Estimates, from a fitted model

ML-estimated bandgap [electron-volts]:
Cs2SnBr3.46Cl2.54 | 3.53
SrTi2Ag18SnS16 | 1.37
AsSbPt | 0.27
Cs0.97Rb0.03Tl0.84Cl3 | 2.54
ZnPt0.25Ge0.75TeO6 | 3.14
Tl2RuO3 | 0.97
CdTe0.03As3.97 | 0.84
YbSb2S3.8O0.2 | 1.17
Ga14Se26Ni3Sn2 | 1.79
LaAlTe2 | 0.66
Cu3SnS3Se | 0.97
KSnI1.59Br1.41 | 2.12
KEuSi0.7Ge0.3S4 | 1.75
CuAl0.23Nd0.77Te2 | 0.86
Sr0.5Ba1.5NiTeO6 | 3.31
VHO | 1.27
CsPbCl2.54F0.46 | 3.23
SiBiTe2.7Ce0.3 | 0.25
K0.2PAg4.8SO4 | 2.10
K2Si2Cd3S8 | 3.26
Zn0.84Be0.04Mg0.1128Cd0.0072Se | 2.84
K2Cr3Cd2O12 | 2.30
Ga1.37Fe0.63O3 | 2.67
MgCd0.25Zn0.75Si2P4 | 2.19